Learned estimates of DFT results

Compound & Space group & System & Theory & Energy of formation [eV] \\
\hline
CoMnRh4S8 & F-43m & neutral S vacancy, S-rich & ML-r²SCAN & 2.93 \\